Estimates for ideal, clean interfaces

With ML-predicted r2SCAN+rVV10, we obtain for a Cr5B3 (101)/Ba3SnO (100) stack a work per unit area to separate the interface into two free surfaces of 2.32 J/m2.
Calculations on a Nb2Se (001)/Ge4As2Te7 (0001) stack with ML-predicted r2SCAN+rVV10 (remark: this method failed a lab check: work of separation) yield a work per unit area to separate the interface into two free surfaces of 0.59 J/m2.
Calculations on a Sm (0001)/Ru7B3 (10-10) stack with ML-predicted r2SCAN+rVV10 yield a work per unit area to separate the interface into two free surfaces of 4.33 J/m2.
With ML-predicted r2SCAN+rVV10, we obtain for a ZrN (100)/MgPd (111) stack a work per unit area to separate the interface into two free surfaces of 2.16 J/m2.
With ML-predicted r2SCAN+rVV10, we obtain for Pd (001) deposited on YB2 (10−11) (remark: this method has passed no lab check, and failed one on pairs that react) a reversible work per unit area to separate the interface into two free surfaces of 3.83 J/m2.
With ML-predicted r2SCAN+rVV10, we obtain for Im-3m Ta(100) on P63/mmc Mg(10-11) a work per unit area to separate the interface into two free surfaces of 2.44 J/m2.
Calculations on a ThN (111)/hexagonal ZnS (10-10) [4H polytype] stack with ML-predicted r2SCAN+rVV10 (remark: this method failed a lab check: work of separation) yield a work per unit area to separate the interface into two free surfaces of 1.99 J/m2.
With ML-predicted r2SCAN+rVV10, we obtain for a RbTmS2 (10-14)/Te (10-10) stack a work per unit area to separate the interface into two free surfaces of 0.39 J/m2.
Calculations on an YRh2 (111)/NdAlO3 (0001) stack with ML-predicted r2SCAN+rVV10 (remark: this method failed a lab check: work of separation) yield a work per unit area to separate the interface into two free surfaces of 2.1 J/m2.
Calculations on an Ag3Sn (100)/Fe4N (111) stack with ML-predicted r2SCAN+rVV10 yield a work per unit area to separate the interface into two free surfaces of 2.86 J/m2.
With ML-predicted r2SCAN+rVV10, we obtain for Pm-3m NdZn(100) on I4/mmm NbPd3(101) a work per unit area to separate the interface into two free surfaces of 3.59 J/m2.
Calculations on a ScNi2 (110)/CaB2O4 (001) stack with ML-predicted r2SCAN+rVV10 (remark: this method failed a lab check: work of separation) yield a work per unit area to separate the interface into two free surfaces of 1.03 J/m2.
Calculations on a Sb2TeSe2 (0001)/SiO2 (001) (P4_12_12) stack with ML-predicted r2SCAN+rVV10 yield a work per unit area to separate the interface into two free surfaces of 0.65 J/m2.
Calculations on an AlB2 (10-12)/Au (100) stack with ML-predicted r2SCAN+rVV10 yield a work per unit area to separate the interface into two free surfaces of 2.65 J/m2.
With ML-predicted r2SCAN+rVV10, we obtain for R-3m Bi(01-12) on P63/m Ti3Se4(10-10) a work per unit area to separate the interface into two free surfaces of 0.91 J/m2.
With ML-predicted r2SCAN+rVV10, we obtain for a Mo3Ge (111)/InSiTe3 (0001) stack (remark: this method failed a lab check: work of separation) a work per unit area to separate the interface into two free surfaces of 2.52 J/m2.
With ML-predicted r2SCAN+rVV10, we obtain for P63/mmc TiSe(10-10) on Pm-3m TmAu(100) a work per unit area to separate the interface into two free surfaces of 2.13 J/m2.
With ML-predicted r2SCAN+rVV10, we obtain for a Rb2Se3 (010)/Cu3TaS4 (110) stack a work per unit area to separate the interface into two free surfaces of 0.72 J/m2.
Calculations on a Fe3Al2Si4 (010)/La2O2Te (103) stack with ML-predicted r2SCAN+rVV10 (remark: this method failed a lab check: work of separation) yield a work per unit area to separate the interface into two free surfaces of 1.47 J/m2.
With ML-predicted r2SCAN+rVV10, we obtain for a Ni (111)/hexagonal GaN (0001)A stack (remark: this method failed a lab check: work of separation) a work per unit area to separate the interface into two free surfaces of 3.42 J/m2.
Calculations on a FePt (001)/YCu5 (11-21) stack with ML-predicted r2SCAN+rVV10 yield a work per unit area to separate the interface into two free surfaces of 3.65 J/m2.
With ML-predicted r2SCAN+rVV10, we obtain for P-43m Cu3TaTe4(100) on P4/nmm SrHCl(001) a work per unit area to separate the interface into two free surfaces of 0.46 J/m2.
Calculations on an Ir3Si4 (100)/Cr3C2 (001) stack with ML-predicted r2SCAN+rVV10 yield a work per unit area to separate the interface into two free surfaces of 4.01 J/m2.
Calculations on an YPd3 (100)/Ca4Al6O13 (100) stack with ML-predicted r2SCAN+rVV10 (remark: this method failed a lab check: work of separation) yield a work per unit area to separate the interface into two free surfaces of 1.57 J/m2.